Surrogate-model predictions for materials that may not exist:

| compound | symmetry | case | theory | remark | result |
|---|---|---|---|---|---|
| Gd3Sb5O12 | #217 | - | ML-DFT (r2SCAN) | - | ε_∞ 4.71 |
| Ba7GeBi2Sb4 | #4 | - | ML-hybrid DFT (HSE06) | - | estimated bandgap energy 0.84 eV |
| TaNi12Si3 | #229 | (1 0 0) face | ML-DFT (r2SCAN) | - | E_surf 2.57 J m⁻² |
| Al0.8Si0.2O1.6 deposited on Si | - | - | ML-r²SCAN with hybrid band edges | a learned potential made the glass; this method failed a lab check | conduction-band offset (Al0.8Si0.2O1.6 minus Si) 1.74 eV |
| Ca5Cr2N7 | #2 | - | ML-DFT (r2SCAN) | - | hole effective mass m_h* 7.4 m0 |
| largely disordered Ni3Al on top of Al2O3 | - | - | ML-DFT (r2SCAN) | a learned potential made the glass | unrelaxed work of adhesion 1.83 J m⁻² |
| La2ZnN2 | I4/mmm | - | ML-DFT (r2SCAN) | - | shear modulus μ 55 GPa |
| amorphous Hf80N20 oxide | - | - | ML-r²SCAN+rVV10 | a learned potential made the glass | mass density ρ_m 8.56 g cm⁻³ |
| 71SiO2–29ZrO2 glass (mol%) | - | - | ML-r²SCAN+rVV10 | a learned potential made the glass | elastic modulus 70 GPa |
| ZnSeO4 | Cmcm | interstitial Zn | ML-r²SCAN with HSE06 band edges | further charges may be stable | trap level E_t − E_v (+/0) 3.08 eV |
| C23H28NO3Nb | #1 | - | ML-r²SCAN+rVV10 | - | m_e* 14.7 m0 |
| Cs2CaTe2 | #72 | (1 3 0) face | ML-DFT (r2SCAN) | - | E_surf 0.18 J m⁻² |
| AlTaO4 | I41md | - | ML-r²SCANh | - | estimated bandgap energy 4.05 eV |
| Ni(111) on top of LiGaO2(100) (β-NaFeO2 structure) | - | - | ML-r²SCAN+rVV10 with HSE06 band edges | - | electron Schottky barrier 1.85 eV |
| Sr7NbSi2N9 | #11 | evaluated at temperature T = 300 K | ML-DFT (r2SCAN) | - | lattice thermal conductivity without isotope scattering 1.79 W/mK |
| KVTeO6 | Ima2 | - | ML-r²SCAN+U and HSE06 | - | ε_s 18.1 |